SmHoMo4O15 [Pbam]; ML-r²SCAN; bulk elastic modulus 49.2 GPa
NaCaScBr6 [P-31c]; ML-r2SCAN+rVV10; effective mass of electrons 10.5 mₑ
BeGa2GeN4 [I-42m]; ML-r2SCAN+rVV10; E_f -0.72 eV per atom
D0a Cu3Al(001)/rhombohedral LiPb(10-11) interface; ML-r2SCAN+rVV10 (remark: this method failed a lab check); ideal work of separation (W_sep) 1.64 J/m²
ordered CuIn0.5Ga0.5Se2(001) slab [I-42m], from the bulk band edges; ML-r2SCAN+rVV10; ionization potential 4.79 eV
CaCdRh(OAg)S3 [R3m]; ML-HSE06+D3; E_f -1.06 eV per atom
film of Al0.9Hf0.1O1.55 on SiGe; ML-r2SCAN with hybrid band edges (remark: a learned potential made the glass; this method failed a lab check); conduction band discontinuity (Al0.9Hf0.1O1.55 minus SiGe) 2.14 eV
Sc2CdO4 [Pnma]; ML-r²SCAN; r2SCAN electronic dielectric constant 4.73
tetragonal SrO2(001)/rutile-type IrO2(110) interface; ML-r2SCAN+rVV10 (remark: this method failed a lab check); ideal work of separation (W_sep) 0.94 J/m²
ZrO2 with a crystalline ZrC metal gate; ML-r²SCAN (remark: a learned potential made the glass; this method failed a lab check); effective metal work function 4.39 eV
amorphous Co75Y10B15; ML-r²SCAN (remark: a learned potential made the glass); energy of formation from the elements 0.00 eV per atom
PdPt2Ag6 [C2/m]; ML-r²SCAN; resistivity ρ at 300 K 3.93 uOhm cm